# A fitted model's guesses for materials that may not exist

ML-r²SCAN run on scandium silver silicide (ScAgSi) (P-62m, No. 189) finished: sound velocity vT (shear mode) = 3.4 km/s